orthorhombic C6H14F4S4 [Pnnm] by ML-r2SCAN+rVV10 shifted to the HSE06 gap => direct absorption at 589 nm 0.0 per μm
tetragonal Fr2MoOCl5 [I4mm] by ML-r2SCAN+U+rVV10 shifted to the HSE06 gap => direct absorption at 589 nm 0.0 per μm
orthorhombic CoTeO4 [Pnma] by ML-r2SCAN+U shifted to the HSE06 gap => direct absorption at 589 nm 0.0 per μm
monoclinic Rb6Mg3Po2Se4 [P2/c] by ML-r2SCAN+rVV10 shifted to the HSE06 gap => direct absorption at 589 nm 0.0 per μm
monoclinic RbVOBr4 [C2] by ML-r2SCAN+rVV10 shifted to the HSE06 gap => direct absorption at 589 nm 10.9 per μm
triclinic ordered CsBa0.25Sr0.75Sb0.5As0.5 [P-1] by ML-r2SCAN shifted to the HSE06 gap+SOC => direct absorption at 589 nm 11.0 per μm
Ta3MnF14 [P-1] by ML-r2SCAN+U+rVV10 shifted to the HSE06 gap => direct absorption at 589 nm 0.0 per μm
La2Ir22O33 [P1] by ML-r2SCAN+U shifted to the HSE06 gap => direct absorption at 589 nm 13.2 per μm
V2O3(AsO4)2 [P42/mnm] by ML-r2SCAN shifted to the HSE06 gap => direct absorption at 589 nm 0.0 per μm
monoclinic K3YU2S9 [P2/m] by ML-r2SCAN shifted to the HSE06 gap => direct absorption at 589 nm 9.1 per μm
monoclinic Tl3Cu3P2S8 [C2] by ML-r2SCAN shifted to the HSE06 gap => direct absorption at 589 nm 0.1 per μm
tetragonal AlMnTaO6 [P42nm] by ML-r2SCAN shifted to the HSE06 gap => direct absorption at 589 nm 0.0 per μm